Learned estimates of DFT results for possibly hypothetical materials

Within ML-DFT (r2SCAN), Mg₂CdV₂O₈ (space group P2₁/c) is found to have a formation energy from the elements of -2.56 eV atom⁻¹.
A dilute Ba solute in W (space group Pm-3n) was studied in ML-DFT (r2SCAN), where its solution energy relative to the elemental solute equals 7.35 eV.
Within ML-r2SCAN+rVV10, the TiC(100)/1L-SnSe₂ contact is found to have an ideal work of separation (unrelaxed) of 0.62 J/m2.
Within ML-DFT (r2SCAN), the point defect v_Ag× in Cs₂VAgSeS₃ (space group P1̄) (silver-rich environment) is found to have a ΔEf of 1.31 eV.